In place of calculations or measurements, all entries below give a machine-learned model's estimate of what the named method would yield. Some random noise has been added.

Here the film-substrate work of separation (including relaxation, with the impurity remaining on the surface where it is more stable) for an overlayer of Rh(001) on O-terminated delafossite-type PdCoO2(0001) with 4.9 atoms/nm² of Zr at the buried interface (remark: this method has passed no lab check, and failed one on pairs that react) is given by ML-r2SCAN+rVV10 as 4.9 J/m2.
ML-r²SCAN best-site segregation energy for the Hf interstitial at the interface of BaSi (relaxed from COD 2311051) on Ge(111) (remark: an idealized interface): -2.99 eV.
This section concerns a sodium–boron defect pair (Na_In–B_i) in CuAu-type GaInAs2 (long-range-ordered alloy), whose complex binding energy (neutral defects, positive means attraction) in ML-HSE06 is 2.52 eV.
The predicted E_bind (positive if bound) for neutral defects for the Se–vacancy complex (Se_S–v_W) in 2H-tungsten disulfide, using ML-HSE06, is 0.4 eV.
The table lists the ML-r²SCAN dopant segregation energy for S at an interstitial site at the TiSi/SiGe(001) interface (remark: an idealized interface) as -2.07 eV.
If you need the bulk-to-interface segregation energy for the N-on-Si substitution at an interface site in the ZrGe/SiGe(001) stack (remark: an idealized interface), ML-r²SCAN gives about -2.9 eV.
Q: What is the ML-r2SCAN+rVV10 work of separation after relaxation for Cu(111) on cuprite-type Cu2O(111) with an amount of S equivalent to 0.81 ML between them (remark: this method failed a lab check: a work of adhesion's change between two substrates)? A: 0.70 J/m2.
Checked the ML-HSE06 total neutral-cluster binding energy for the TeSi3V cluster in diamond-cubic Ge (Fd-3m) and got 2.8 eV.
With the ML-HSE06 functional, the binding energy E$_b$ for neutral pair from neutral constituents (positive if bound) for the (Zn$_\text{i}$–Pd$_\text{i}$) defect complex in θ-alumina (C2/m) works out to 1.2 eV.
The value we adopt for the ML-HSE06 binding energy of the complex for neutral pair from neutral constituents (positive = bound) of a complex of a nickel substitutional and a tungsten substitutional in α-Ge is 0.65 eV.
When Be on Ge's site next to interstitial C in zinc-blende SiGe (F-43m, an ordered alloy) is treated with ML-HSE06, the binding energy for neutral pair from neutral constituents (isolated defects minus complex) is about 2.4 eV.
This section concerns a Cr–Ga defect pair (Cr$_{\mathrm{i}}$–Ga$_{\mathrm{Sn}}$) in tetragonal SnO, whose E$_{b}$ (energy released on pairing) for neutral defects in ML-HSE06 is 0.5 eV.
What does ML-HSE06 give for the binding energy (positive if they attract) (between neutral defects) of the (Zn_{Si} + H_{O}) complex in zircon (ZrSiO4)? about 2.9 eV.
Using ML-r²SCAN, we find that the interfacial segregation energy for the N_Si substitutional defect at the boundary between Si(110) and a film of PtTe2 (remark: an idealized interface) is about -1.6 eV.
With exchange and correlation described by ML-HSE06, the complex binding energy (isolated defects minus complex) for neutral pair from neutral constituents for niobium on the aluminum site next to selenium on the oxygen site in θ-aluminum oxide (#12) is -0.5 eV.
Question: For the amorphous SiO2/Ge(001) heterointerface hosting a substitutional Be atom (remark: an idealized interface; a learned potential made the glass), what is the interface segregation energy in ML-r²SCAN? Answer: about -2.72 eV.
Density functional theory with ML-r²SCAN puts the relaxed work of separation (cost per unit area of detaching the film, with the impurity on the more favourable face) for CrB-type YSi(111) covered first with B at a coverage of 1/3 ML and then with Cr(110) (remark: not checked against measurements) at 3.3 J/m2.
[ML-HSE06] The binding energy (positive if they attract) (between neutral defects) for an arsenic dopant on an oxygen site complexed with a hydrogen dopant on an oxygen site (AsO–HO) in alpha-quartz SiO₂ is 0.6 eV.
